Estimates, from a fitted model

Columns: ML-estimated hardness [GPa]; ML-estimated formation enthalpy per atom [eV/atom]; ML-estimated bulk modulus [GPa]; ML-estimated melting temperature T_m [K]; ML-estimated thermal conductivity [W/(m K)]
Ti$_{0.7}$Nb$_{0.3}$C (titanium niobium carbide) = 32 -0.93 260 3200 34.4
Ni$_{2}$InGa$_{4}$ intermetallic (Immm) = 5.1 -0.29 106 930 42.4
HfMnV intermetallic = 7.3 -0.18 130 1800 7.7
Si$_{3}$Co$_{2}$ = 14 -0.39 180 1500 25.9
MnAlPd$_{2}$ intermetallic = 3.0 -0.67 141 1600 39.7
CuAlRh$_{2}$Se$_{6}$ (copper aluminum rhodium selenide) = 3.9 -0.60 91 1300 1.72
Hf2MnC = 9 -0.58 162 2200 15.5
La$_{1.9}$Nd$_{0.1}$C$_{2}$O$_{7}$ (Fd-3m) = 4.9 -2.81 100 1500 2.09
CsEuO$_{2}$ (cesium europium oxide) = 3.8 -2.72 70 1800 2.56
Rb2EuGaSi3.95Ge0.05O12 = 8.0 -2.97 63 1500 2.85
YbCaB$_{4}$ (ytterbium calcium boride) = 15 -0.52 143 2300 18.3
Ir$_{0.93}$Pt$_{0.0297}$Pd$_{0.0003}$Cu$_{0.01}$Te$_{1.98}$S$_{0.04}$Bi$_{0.01}$ = 2.4 -0.29 84 1400 3.72
ErHfZrTiGa = 5.0 -0.39 88 1600 7.2
Y3Sn3N7 = 13 -0.92 159 1900 5.7
Ba$_{4}$SrGe$_{9}$P$_{14}$ = 5.7 -0.55 49.0 1200 2.38
K$_{2}$In$_{3}$AgS$_{6}$ (potassium indium silver sulfide) = 1.4 -0.92 33.1 1100 1.05